# Machine-learning estimates for known or invented materials (not simulated directly)

When MgMo3WO13 [P2/c, monoclinic] is calculated with ML-r2SCAN, the m_e* is 2.4 mₑ. When Zn4Ti3O9(OH)2 [Ama2, orthorhombic] is calculated with ML-r2SCAN, the m_e* is 4 mₑ. When LiCe2CuO2Te2 [P-4m2, tetragonal] is calculated with ML-r2SCAN, the m_e* is 5 mₑ. When FrLiMnS2 [I-4m2, tetragonal] is calculated with ML-r2SCAN+rVV10, the m_e* is 1.5 mₑ. When Cd2TeS [P3m1, trigonal] is calculated with ML-r2SCAN, over all directions, the m_e* is 0.13 mₑ. We ran ML-r2SCAN on KBa2ReN4 [P2_1, monoclinic] and found that its m_e* is 1.3 mₑ. When MoSi2O7 [P6_3/mmc, hexagonal] is calculated with ML-r2SCAN+rVV10, the m_e* is 2.4 mₑ. When KAgSe2 [P2_1/c, monoclinic] is calculated with ML-r2SCAN+rVV10, the m_e* is 0.5 mₑ. When Li3Ni3MgO8 [P-1, triclinic] is calculated with ML-r2SCAN+U, the m_e* is 2.4 mₑ. When CsRb2Zn2Cl7 [I4/mmm] is calculated with ML-r2SCAN+rVV10, the m_e* is 0.5 mₑ. When Sr5Gd2Si2N8 [Pbcn, orthorhombic] is calculated with ML-r2SCAN, the m_e* is 0.7 mₑ. We ran ML-r2SCAN+rVV10 on K5AgS2Cl2 [Amm2] and found that its m_e* is 0.5 mₑ.